Estimates for ideal, clean interfaces

* P3121 Te(10-10) on Pnma SnSe(100): ML-estimated r²SCAN+rVV10 separation work 0.31 J m⁻²
* hexagonal hafnium(10-10) deposited on hexagonal cobalt(10-10): ML-estimated r²SCAN+rVV10 separation work 4.45 J m⁻²
* hexagonal tungsten mononitride (0001) deposited on rhombohedral RbYS2(0001): ML-estimated r²SCAN+rVV10 (remark: this method failed a lab check: work of separation) separation work 0.82 J m⁻²
* tetragonal Ca4As2O(101) deposited on rhombohedral KNdTe2(10-11): ML-estimated r²SCAN+rVV10 separation work 0.96 J m⁻²
* cubic Co2MnSi(110) deposited on hexagonal ruthenium(10-11): ML-estimated r²SCAN+rVV10 separation work 4.86 J m⁻²
* cubic ZrW2(110) deposited on cubic silver(100): ML-estimated r²SCAN+rVV10 separation work 3.02 J m⁻²
* cubic ytterbium(110) deposited on orthorhombic SRO(010): ML-estimated r²SCAN+rVV10 separation work 4.26 J m⁻²
* cubic aluminum phosphide (110) deposited on trigonal calcium magnesium nitride (0001): ML-estimated r²SCAN+rVV10 separation work 1.13 J m⁻²
* orthorhombic strontium carbonate (100) deposited on silica(101) (I-42d): ML-estimated r²SCAN+rVV10 separation work 2.23 J m⁻²
* cubic scandium monosulfide (100) deposited on cubic cesium lead chloride (100): ML-estimated r²SCAN+rVV10 (remark: this method failed a lab check: work of separation) separation work 0.57 J m⁻²
* CuZn(110)/beryllium oxide (11−20): ML-estimated r²SCAN+rVV10 (remark: this method failed a lab check: a work of adhesion's change between two substrates) ideal work of separation (W_sep) 0.53 J m⁻²
* cubic silver(111) deposited on rhombohedral AgScO2(0001): ML-estimated r²SCAN+rVV10 (remark: this method failed a lab check: work of separation) separation work 1.66 J m⁻²
* P42/nmc Zn3P2(001) on I-42m Cu2CdGeSe4(001): ML-estimated r²SCAN+rVV10 separation work 0.65 J m⁻²
* P-6m2 NbN(10-10) on P-3m1 PtTe2(0001): ML-estimated r²SCAN+rVV10 separation work 0.45 J m⁻²
* Ga(010) on Bi2O3(010) (bismite structure): ML-estimated r²SCAN+rVV10 (remark: this method failed a lab check: a work of adhesion's change between two substrates) ideal work of separation (W_sep) 0.88 J m⁻²
* Cmcm YSi(010) on P42/mnm FeGa3(111): ML-estimated r²SCAN+rVV10 (remark: this method failed a lab check: work of separation) separation work 2.15 J m⁻²
* tetragonal tantalum dioxide (110) deposited on rhombohedral RbSmS2(0001): ML-estimated r²SCAN+rVV10 (remark: this method failed a lab check: work of separation) separation work 0.31 J m⁻²
* hexagonal Mn5Ge3(10-10) deposited on cubic aluminum arsenide (110): ML-estimated r²SCAN+rVV10 (remark: this method failed a lab check: work of separation) separation work 1.34 J m⁻²
* cubic Ti3AlC(100) deposited on cubic LuIr2(100): ML-estimated r²SCAN+rVV10 separation work 3.92 J m⁻²
* orthorhombic BaSiN2(010) deposited on cubic potassium selenide (110): ML-estimated r²SCAN+rVV10 separation work 0.43 J m⁻²
* Pnma IrGe(101) on Im-3m Nb(110): ML-estimated r²SCAN+rVV10 separation work 4.49 J m⁻²
* platinum(111)/dimolybdenum nitride (101): ML-estimated r²SCAN+rVV10 (remark: this method has passed no lab check, and failed one on pairs that react) ideal work of separation (W_sep) 3.96 J m⁻²
* Fm-3m Ag(100) on Cmcm ZrSi2(010): ML-estimated r²SCAN+rVV10 separation work 2.35 J m⁻²
* nickel(111)/magnesium oxide (110): ML-estimated r²SCAN+rVV10 (remark: this method failed a lab check: a work of adhesion's change between two substrates) ideal work of separation (W_sep) 1.94 J m⁻²